Q: What does ML-r²SCAN give for HoTiTa3O11 in C2?
A: The distance to the next conduction band is 0.0 eV.

Q: What does ML-r²SCAN give for Ba16MoTe7O40 in P-1?
A: The distance to the next conduction band is 0.1 eV.

Q: What does ML-r2SCAN+rVV10 give for P(NH3)2Br in P2?
A: The distance to the next conduction band is 0.7 eV.

Q: What does ML-r²SCAN give for Fr2Nb4O11 in Cc?
A: The distance to the next conduction band is 0.0 eV.

Q: What does ML-r²SCAN give for Pb2CaSi2O7 in P-421m?
A: The distance to the next conduction band is 0.6 eV.

Q: What does ML-r²SCAN give for Au2ZnO4 in I41/a?
A: The distance to the next conduction band is 0.2 eV.

Task: estimate the ML-r²SCAN result for AcRhH6 in R-3m.
Answer: distance to the next conduction band 2.4 eV

Q: What does ML-r²SCAN give for Mg2Sn(OH)8 in P21/c?
A: The distance to the next conduction band is 1.6 eV.